Approximate values from a learned model (not first-principles results).

YGe$_{3}$(021)/ScAlN$_{2}$(100) [wurtzite (11-20)] interface; ML-r²SCAN+rVV10 with HSE06 band edges (remark: this method failed a lab check); p-SBH 2.25 eV
Mn4Ni15In (space group P4/mmm); ML-r²SCAN (remark: probably metallic, and in good metals electrons carry most of the heat); minimum lattice thermal conductivity 1.35 W/m-K